ML estimates for materials that may not exist:

Calculations on melt-quenched amorphous HfSrON (31 at.% Hf, 9.8 at.% Sr, 33.7 at.% O and 25.4 at.% N) with ML-r2SCAN with HSE06's shift (remark: a learned potential made the glass; this method failed a lab check) yield an estimated Tauc gap of 3.37 eV.

Calculations on SrB2S4 (P2, #3) with ML-r2SCAN and r2SCAN+rVV10 yield an electronic permittivity of 4.73.

With ML-DD-RSH-CAM, we obtain for a sulfur antisite on the tungsten site in Na5VWS8 (P-4, #81) (remark: further charges may be stable) a transition level above valence band (+1/0) of 1.14 eV.

With ML-DFT (r2SCAN), we obtain for AgAu6Ge (P4/mmm) a plasma frequency of 5.93 eV.

With ML-r2SCAN+rVV10, we obtain for C24H30Nb8O6S2 (P-1, #2) a mean electron mass of 8.4 electron masses.

Calculations on the V3Zr/a-HfO2 interface with ML-DFT (r2SCAN) (remark: a learned potential made the glass; this method failed a lab check) yield an effective work function of 3.57 eV.

With ML-r2SCAN on a learned potential's paths, we obtain for palladium vacancy diffusion in fcc Pd (path: the easiest) a migration barrier of 0.98 eV.

Calculations on YSrZn (Cm, #8) with ML-DFT (r2SCAN) yield a plasma frequency of 2.26 eV.

With ML-DFT (r2SCAN), we obtain for Al17Si2P17(11-20) surface (R3m, #160) a surface energy of 1.02 J/m².

With ML-hybrid DFT (HSE06), we obtain for fluorine on the oxygen site in Pb2ZrTiO6 (P4mm, #99) (remark: further charges may be stable) a transition level above valence band (+1/0) of 2.85 eV.

Calculations on HfRh2 (Cmcm, #63) with ML-DFT (r2SCAN) yield a plasma frequency of 4.14 eV.

With ML-r2SCAN+rVV10, we obtain for AgCdBr3 (Cmc21) a hole mass of 1.97 m_e.